# Surrogate-model predictions (not simulated directly)

ML-DFT (r2SCAN) gives monoclinic Mo3 Np2 Si4 [P2_1/c] a σ_abs/V for a small spherical nanoparticle in water at λ = 700–1350 nm of 4.77 μm²/μm³. ML-DFT (r2SCAN) predicts that tetragonal Co4 Ga3 In1 Sr2 [P-4m2] has a σ_abs/V for a small spherical nanoparticle in water at λ = 700–1350 nm of 4.98 μm²/μm³. ML-DFT (r2SCAN) predicts that Sc2NiAgSi [C2/m] has a σ_abs/V for a small spherical nanoparticle in water at λ = 700–1350 nm of 6.07 μm²/μm³. ML-DFT (r2SCAN) gives trigonal B1 Pd1 Sn2 Zr4 [P-3m1] a σ_abs/V for a small spherical nanoparticle in water at λ = 700–1350 nm of 5.82 μm²/μm³. ML-DFT (r2SCAN) predicts that hexagonal Ho5 Ni1 Sn3 [P6_3/mcm] has a σ_abs/V for a small spherical nanoparticle in water at λ = 700–1350 nm of 6.35 μm²/μm³. ML-r2SCAN+rVV10 predicts that tetragonal Al1 Cu1 In1 Te4 [P4/nmm] has a σ_abs/V for a small spherical nanoparticle in water at λ = 700–1350 nm of 11.4 μm²/μm³. ML-DFT (r2SCAN) predicts that NdPtAl [Pnma] has a σ_abs/V for a small spherical nanoparticle in water at λ = 700–1350 nm of 5.08 μm²/μm³. ML-DFT (r2SCAN) predicts that tetragonal Ga1 Mg5 Zn4 [P4/mmm] has a σ_abs/V for a small spherical nanoparticle in water at λ = 700–1350 nm of 0.768 μm²/μm³. ML-DFT (r2SCAN) gives tetragonal Ge1 Ir6 Pd1 [P4/mmm] a σ_abs/V for a small spherical nanoparticle in water at λ = 700–1350 nm of 2.59 μm²/μm³. ML-r2SCAN+rVV10 gives tetragonal Co3 La6 Sb13 Sn1 Y2 [P4/nmm] a σ_abs/V for a small spherical nanoparticle in water at λ = 700–1350 nm of 6.41 μm²/μm³. ML-r2SCAN+rVV10 predicts that monoclinic Au2 Ba2 Sn1 [C2/m] has a σ_abs/V for a small spherical nanoparticle in water at λ = 700–1350 nm of 6.26 μm²/μm³. ML-DFT (r2SCAN) gives hexagonal Au6 Ba1 Sn4 [P-6] a σ_abs/V for a small spherical nanoparticle in water at λ = 700–1350 nm of 3.45 μm²/μm³. ML-DFT (r2SCAN) gives hexagonal Bi1 Lu6 Sn1 W1 [P-6m2] a σ_abs/V for a small spherical nanoparticle in water at λ = 700–1350 nm of 4.82 μm²/μm³. ML-DFT (r2SCAN) predicts that monoclinic Cu1 Ir1 Y2 [P2_1/m] has a σ_abs/V for a small spherical nanoparticle in water at λ = 700–1350 nm of 6.35 μm²/μm³. ML-DFT (r2SCAN) predicts that La2Rh [I4/mmm] has a σ_abs/V for a small spherical nanoparticle in water at λ = 700–1350 nm of 5.89 μm²/μm³. ML-DFT (r2SCAN) predicts that orthorhombic Al1 B3 Ir3 Rh1 [Pmmm] has a σ_abs/V for a small spherical nanoparticle in water at λ = 700–1350 nm of 7.01 μm²/μm³. ML-DFT (r2SCAN) predicts that tetragonal Ga2 Rh4 Ru5 Sc16 Ta1 [P4mm] has a σ_abs/V for a small spherical nanoparticle in water at λ = 700–1350 nm of 5.18 μm²/μm³. ML-DFT (r2SCAN) predicts that orthorhombic Al2 Sn3 Sr3 Zr1 [Ima2] has a σ_abs/V for a small spherical nanoparticle in water at λ = 700–1350 nm of 4.75 μm²/μm³. ML-DFT (r2SCAN) gives orthorhombic Cu2 Mg2 Si1 [Immm] a σ_abs/V for a small spherical nanoparticle in water at λ = 700–1350 nm of 4.77 μm²/μm³. ML-DFT (r2SCAN) predicts that tetragonal Al6 C4 Pd1 Ti5 Zn2 [P4mm] has a σ_abs/V for a small spherical nanoparticle in water at λ = 700–1350 nm of 4.61 μm²/μm³. ML-DFT (r2SCAN) predicts that hexagonal Rh6 Sc1 Si4 [P-6m2] has a σ_abs/V for a small spherical nanoparticle in water at λ = 700–1350 nm of 4.46 μm²/μm³. ML-DFT (r2SCAN) gives SeNiAl3 [I4mm] a σ_abs/V for a small spherical nanoparticle in water at λ = 700–1350 nm of 6.22 μm²/μm³. ML-DFT (r2SCAN) gives monoclinic Mn3 Sb1 Se1 Si1 [Cc] a σ_abs/V for a small spherical nanoparticle in water at λ = 700–1350 nm of 5.69 μm²/μm³. ML-DFT (r2SCAN) predicts that hexagonal Ba3 Cu1 Ge2 In3 [P-62m] has a σ_abs/V for a small spherical nanoparticle in water at λ = 700–1350 nm of 4.08 μm²/μm³. ML-DFT (r2SCAN) predicts that tetragonal Ga1 Mg1 Sc2 [P4/mmm] has a σ_abs/V for a small spherical nanoparticle in water at λ = 700–1350 nm of 4.31 μm²/μm³. ML-DFT (r2SCAN) predicts that tetragonal Ag4 Cu3 In10 Rh2 [I4/mcm] has a σ_abs/V for a small spherical nanoparticle in water at λ = 700–1350 nm of 3.10 μm²/μm³. ML-DFT (r2SCAN) predicts that tetragonal Sn2 Sr1 Zn6 [P4/mmm] has a σ_abs/V for a small spherical nanoparticle in water at λ = 700–1350 nm of 3.58 μm²/μm³. ML-DFT (r2SCAN) gives trigonal Be2 Ga7 In5 Ir4 [P-3m1] a σ_abs/V for a small spherical nanoparticle in water at λ = 700–1350 nm of 5.21 μm²/μm³. ML-DFT (r2SCAN) gives tetragonal Ca2 Mg3 Ni2 Pt3 Ta20 [P4_2/mmc] a σ_abs/V for a small spherical nanoparticle in water at λ = 700–1350 nm of 4.05 μm²/μm³. ML-DFT (r2SCAN) gives orthorhombic Au1 Mg2 Pt1 [Imm2] a σ_abs/V for a small spherical nanoparticle in water at λ = 700–1350 nm of 3.75 μm²/μm³. ML-DFT (r2SCAN) gives rhombohedral Co3 F12 Hg1 Rb2 [R-3m] a σ_abs/V for a small spherical nanoparticle in water at λ = 700–1350 nm of 3.04 μm²/μm³. ML-DFT (r2SCAN) predicts that La5MgCu4 [P4/mmm] has a σ_abs/V for a small spherical nanoparticle in water at λ = 700–1350 nm of 6.81 μm²/μm³.